Estimated by a model fitted to DFT

1. aluminium nitride, Sn atom occupying an Al lattice site complexed with an O interstitial: ML-HSE (remark: shallow levels aren't counted) charge-state transition level (+/-) referenced to the VBM 2.4 eV
2. HfZrO4 (space group Pc), As on Hf's site next to interstitial O, an ordered alloy: surrogate HSE (remark: shallow levels aren't counted) charge-state transition level (3-/5-) referenced to the VBM 5.03 eV
3. monoclinic HfO2 (space group P21/c), Ti on Hf's site next to interstitial Mn: ML-estimated HSE (remark: shallow levels aren't counted) charge-state transition level (2-/3-) referenced to the VBM 5.53 eV
4. monoclinic zirconium oxide (space group P2_1/c, #14), Al atom occupying a Zr lattice site complexed with a Ta atom occupying a Zr lattice site: estimated HSE (remark: shallow levels aren't counted) charge-state transition level (0/-) referenced to the VBM 4.82 eV
5. 2H-WS2 (space group P63/mmc), Ga on W's site next to a vacancy of W: ML-predicted HSE (remark: shallow levels aren't counted) charge-state transition level (-/2-) referenced to the VBM 0.59 eV
6. cubic Y2O3 (space group Ia-3), La on Y's site next to Si on Y's site: ML-HSE (remark: shallow levels aren't counted) charge-state transition level (2+/+) referenced to the VBM 0.68 eV
7. HfSiO4 (space group I41/amd), vacancy of Si next to interstitial Fe: estimated HSE (remark: shallow levels aren't counted) charge-state transition level (3+/2+) referenced to the VBM 0.64 eV
8. disilicon dinitride oxide (space group Cmc2_1, #36), C atom occupying an O lattice site complexed with a Li atom occupying a Si lattice site: ML-HSE (remark: shallow levels aren't counted) charge-state transition level (2+/+) referenced to the VBM 0.98 eV